Crystal & Functional & Result \\
\hline
Im-3m Na(110) on Pm-3n V3Ge(110) & ML-r²SCAN+rVV10 & work function difference (Na minus V$_{3}$Ge) -1.14 eV \\
RuAl(111) with a Nb$_{4}$O$_{5}$(100) overlayer & ML-r²SCAN+rVV10 & work function difference (Nb$_{4}$O$_{5}$ minus RuAl) -0.34 eV \\
TbMg(100) with a PtSi(100) overlayer & ML-r²SCAN+rVV10 & work function difference (PtSi minus TbMg) 2.22 eV \\
Zr$_{5}$Ge$_{3}$(0001) with a Ti$_{5}$Al$_{2}$C$_{3}$(0001) overlayer & ML-r²SCAN+rVV10 & work function difference (Ti$_{5}$Al$_{2}$C$_{3}$ minus Zr$_{5}$Ge$_{3}$) 1.12 eV \\
Pm-3m ZrRh3(111) on Pa-3 PdSb2(111) & ML-r²SCAN+rVV10 & work function difference (ZrRh$_{3}$ minus PdSb$_{2}$) 0.11 eV \\
hexagonal Co(10$\bar{1}$0) with an As(0001) overlayer & ML-r²SCAN+rVV10 & work function difference (As minus Co) -0.39 eV \\
Ru(0001) with a Ni$_{3}$Sn$_{4}$(001) overlayer & ML-r²SCAN+rVV10 & work function difference (Ni$_{3}$Sn$_{4}$ minus Ru) -0.74 eV \\
WTe$_{2}$(001) with a LaCu$_{2}$(0001) overlayer & ML-r²SCAN+rVV10 & work function difference (LaCu$_{2}$ minus WTe$_{2}$) -0.90 eV \\
Sm(0001) with a ZrNi$_{3}$(0001) overlayer & ML-r²SCAN+rVV10 & work function difference (ZrNi$_{3}$ minus Sm) 1.36 eV \\
V$_{3}$Si(111) with a HfTe$_{3}$(001) overlayer & ML-r²SCAN+rVV10 & work function difference (HfTe$_{3}$ minus V$_{3}$Si) 1.02 eV \\
Fm-3m YSe(100) on Pm-3m YMg(110) & ML-r²SCAN+rVV10 & work function difference (YSe minus YMg) -1.06 eV \\
HfB$_{2}$(0001) with an Au(100) overlayer, lattice match 3 & ML-r²SCAN+rVV10 & work function difference (Au minus HfB$_{2}$) 0.41 eV \\
YSe(100) with an YP(100) overlayer & ML-r²SCAN+rVV10 & work function difference (YP minus YSe) 1.35 eV \\
TiRe(111) with a Bi$_{3}$Se$_{4}$(0001) overlayer & ML-r²SCAN+rVV10 & work function difference (Bi$_{3}$Se$_{4}$ minus TiRe) 0.55 eV \\
Ta$_{4}$N$_{5}$(100) with an Er(10$\bar{1}$0) overlayer, lattice match 2 & ML-r²SCAN+rVV10 & work function difference (Er minus Ta$_{4}$N$_{5}$) 0.04 eV \\
Dy(0001) with an YGa$_{2}$(0001) overlayer & ML-r²SCAN+rVV10 & work function difference (YGa$_{2}$ minus Dy) 1.33 eV \\